# Estimates from a network trained on simulations for possibly hypothetical materials (not simulated directly)

We ran ML-r²SCAN on Cs₃RbMn₂F₉ (P1̄) and found that its enthalpy of formation is -3.0 eV/atom.

When amorphous Al50N39O11 at 2.610 g/cm³ is calculated with ML-r²SCAN (remark: a learned potential made the glass), the static relative permittivity is 8.